# Machine-learning estimates for possibly hypothetical materials (not simulated directly)

ML-DFT (r2SCAN) run on Sr3CuZn3Sn2 [P-62m, #189] finished: modulus of elasticity in shear = 23.6 GPa
ML-r2SCAN+rVV10 with HSE06 band edges run on monoclinic Li3TaO4(001)/cubic NaCl(100) interface finished: VBO (Li3TaO4 − NaCl) = 0.07 eV
ML-r2SCAN and HSE06 run on BaCd18Zn17Se36 [I-42m, #121] finished: ion-clamped dielectric constant = 6.06
ML-DD-RSH-CAM run on GaAlN2 [P3m1, #156], aluminum-site silicon (Si_Al) (remark: further charges may be stable) finished: (+/0) donor level above the valence band = 4.89 eV